Learned estimates of DFT results for possibly hypothetical materials.

ML-r²SCAN gives amorphous hafnium aluminum oxynitride (Al/(Hf+Al) = 0.22, N/(N+O) = 0.43) (remark: a learned potential made the glass) a static relative permittivity ε_r of 21.
ML-r²SCAN predicts that amorphous Co74P21Sr5 oxide (remark: a learned potential made the glass) has a static relative permittivity ε_r of 11.
ML-r²SCAN gives a-Ta0.18Se0.57S0.25 (remark: a learned potential made the glass) a static relative permittivity ε_r of 12.
ML-r²SCAN gives a-Sn0.68Hf0.14Ga0.14In0.04O1.91 (remark: a learned potential made the glass) a static relative permittivity ε_r of 15.
ML-r²SCAN predicts that a-Ga0.24Si0.55N0.14H0.07 (ρ = 2.528 g/cm³) (remark: a learned potential made the glass) has a static relative permittivity ε_r of 17.
ML-r²SCAN predicts that a-Ga0.41Si0.45H0.14 (ρ = 2.326 g/cm³) (remark: a learned potential made the glass) has a static relative permittivity ε_r of 18.
ML-r²SCAN predicts that a-Nb0.67Te0.19La0.14O2.27 (remark: a learned potential made the glass) has a static relative permittivity ε_r of 24.
ML-r²SCAN gives a-In0.63B0.24Ge0.13O1.56 (remark: a learned potential made the glass) a static relative permittivity ε_r of 13.
ML-r²SCAN gives amorphous Sn47Ga42In11 oxide (remark: a learned potential made the glass) a static relative permittivity ε_r of 14.
ML-r²SCAN gives amorphous Si86Mg14 oxynitride with 41% N (remark: a learned potential made the glass) a static relative permittivity ε_r of 6.7.
ML-r²SCAN gives a-Pb0.03Se0.97 (remark: a learned potential made the glass) a static relative permittivity ε_r of 9.
ML-r²SCAN gives amorphous La33Si32B18Al17 oxide (remark: a learned potential made the glass) a static relative permittivity ε_r of 11.